Within ML-r2SCAN+rVV10 with HSE06 band edges, Sc(0001) on YF3(010) (β-YF3 structure) is found to have an n-type barrier height of 2.69 eV. CuZn(110) on BaO-ended BaTiO3(001) (cubic perovskite structure) was studied in ML-r2SCAN+rVV10 with HSE06 band edges, where its n-type barrier height equals 1.48 eV. Within ML-r2SCAN+rVV10 with HSE06 band edges, a Sr (001) coating on InTaO4 (−111) is found to have an n-type barrier height of 1.11 eV. a V (110) coating on YPO4 (100) was studied in ML-r2SCAN+rVV10 with HSE06 band edges, where its n-type barrier height equals 3.11 eV. a Sr (111) coating on LiF (001) was studied in ML-r2SCAN+rVV10 with HSE06 band edges, where its n-type barrier height equals 4.25 eV. a W (110) coating on NaTaO3 (120) was studied in ML-r2SCAN+rVV10 with HSE06 band edges, where its n-type barrier height equals 0.12 eV. Within ML-r2SCAN+rVV10 with HSE06 band edges, an Au (111) coating on MgSiN2 (010) is found to have an n-type barrier height of 3.34 eV. Pd(111) on SrO(001) (rock salt structure) was studied in ML-r2SCAN+rVV10 with HSE06 band edges, where its n-type barrier height equals 2.85 eV. Within ML-r2SCAN+rVV10 with HSE06 band edges, Be(0001) on AlF3(11−20) (rhombohedral trifluoride structure) is found to have an n-type barrier height of 2.55 eV. a Sb (0001) coating on anatase-type TiO2 (101) was studied in ML-r2SCAN+rVV10 with HSE06 band edges, where its n-type barrier height equals 0.30 eV. a Nb (110) coating on LiGaO2 (010) was studied in ML-r2SCAN+rVV10 with HSE06 band edges, where its n-type barrier height equals 0.90 eV. Within ML-r2SCAN+rVV10 with HSE06 band edges, a Ru (0001) coating on SrO (001) is found to have an n-type barrier height of 2.47 eV. a Co (0001) coating on LiAlO2 (100) was studied in ML-r2SCAN+rVV10 with HSE06 band edges, where its n-type barrier height equals 2.54 eV. Within ML-r2SCAN+rVV10 with HSE06 band edges, an Au (111) coating on Zr-terminated CaZrO3 (010) is found to have an n-type barrier height of 2.96 eV. a Fe (110) coating on Li2O (111) was studied in ML-r2SCAN+rVV10 with HSE06 band edges, where its n-type barrier height equals 4.55 eV. a Cd (0001) coating on B2O3 (01−11) was studied in ML-r2SCAN+rVV10 with HSE06 band edges, where its n-type barrier height equals 2.60 eV. Within ML-r2SCAN+rVV10 with HSE06 band edges, a Cd (0001) coating on LiF (110) is found to have an n-type barrier height of 5.78 eV. a Pd (001) coating on Al2SiO5 (001) was studied in ML-r2SCAN+rVV10 with HSE06 band edges, where its n-type barrier height equals 4.09 eV. Tl(0001) on Sn-ended CaSnO3(010) (orthorhombic perovskite structure) was studied in ML-r2SCAN+rVV10 with HSE06 band edges, where its n-type barrier height equals 1.14 eV. Within ML-r2SCAN+rVV10 with HSE06 band edges, a Rh (111) coating on BiOCl (001) is found to have an n-type barrier height of 0.05 eV. a CuZn (110) coating on quartz-type SiO2 (0001) was studied in ML-r2SCAN+rVV10 with HSE06 band edges, where its n-type barrier height equals 2.69 eV. a Mg (0001) coating on LaScO3 (001) was studied in ML-r2SCAN+rVV10 with HSE06 band edges, where its n-type barrier height equals 1.46 eV. a Na (110) coating on anatase-type TiO2 (101) was studied in ML-r2SCAN+rVV10 with HSE06 band edges, where its n-type barrier height equals -0.08 eV. an Au (111) coating on rutile-type GeO2 (110) was studied in ML-r2SCAN+rVV10 with HSE06 band edges, where its n-type barrier height equals 0.44 eV. an Ir (001) coating on BaO-terminated BaSnO3 (001) was studied in ML-r2SCAN+rVV10 with HSE06 band edges, where its n-type barrier height equals -0.04 eV. Within ML-r2SCAN+rVV10 with HSE06 band edges, a Mo (110) coating on Li2O (111) is found to have an n-type barrier height of 4.78 eV. Within ML-r2SCAN+rVV10 with HSE06 band edges, a Ga (010) coating on InTaO4 (010) is found to have an n-type barrier height of 1.50 eV. Within ML-r2SCAN+rVV10 with HSE06 band edges, a Ru (0001) coating on YTaO4 (−111) is found to have an n-type barrier height of 1.98 eV. Within ML-r2SCAN+rVV10 with HSE06 band edges, a La (001) coating on quartz-type GeO2 (0001) is found to have an n-type barrier height of 0.49 eV. an AgMg (110) coating on Li2CO3 (001) was studied in ML-r2SCAN+rVV10 with HSE06 band edges, where its n-type barrier height equals 2.59 eV. Within ML-r2SCAN+rVV10 with HSE06 band edges, a Bi (0001) coating on CeO2 (110) is found to have an n-type barrier height of 1.33 eV. Within ML-r2SCAN+rVV10 with HSE06 band edges, an Y (0001) coating on corundum-type Al2O3 (11−20) is found to have an n-type barrier height of 2.54 eV.